Nb₅In₂Ga₅Cu₃Ir₂Rh₃ (F4̄3m) / ML-r2SCAN / hole effective mass mh*: 1.1 mₑ
Tl₇Cr₃As₆Se₂₃S₄ (Cm) / ML-r²SCAN+rVV10 / hole effective mass mh*: 2.1 mₑ
RhSbBr₆ (Amm2) / ML-r²SCAN+rVV10 / hole effective mass mh*: 2.3 mₑ
LiHf2Mg3N5 (Immm) / ML-r2SCAN / hole effective mass mh*: 0.7 mₑ
ordered RbSe₀.₂₅S₀.₇₅ (Cmmm) / ML-r²SCAN+rVV10 / hole effective mass mh*: 3 mₑ
HScO₂ (C2/c) / ML-r2SCAN / hole effective mass mh*: 2.7 mₑ
YSc3Ti3O12 (Pc) / ML-r2SCAN / hole effective mass mh*: 4 mₑ
C7H14N4O5Sb (P1) / ML-r²SCAN+rVV10 / hole effective mass mh*: 12 mₑ